crystal	space group	theory	bulk modulus K [GPa]
Mg3Te2S	#9	ML-r2SCAN+rVV10	45
Al3RhYLa2Si2	#38	ML-r2SCAN meta-GGA	87
DyCo5P3	Pnma	ML-r2SCAN meta-GGA	203
Sc6Ag16Zn7	P-3m1	ML-DFT-LDA	113
La6Sb5S	#12	ML-r2SCAN+rVV10	61
H5Cu6P8O28	#2	ML-r2SCAN+U	70
ScNb8	P2/m	ML-r2SCAN meta-GGA	149
AlBO3	C2/m	ML-r2SCAN meta-GGA	230
AlTh	#87	ML-r2SCAN meta-GGA	72
Re16O25	#1	ML-r2SCAN meta-GGA	147
Mg4Zn8Ga2Ag9Sn	Imm2	ML-r2SCAN meta-GGA	81
Sm2BaTe4	#62	ML-r2SCAN meta-GGA	39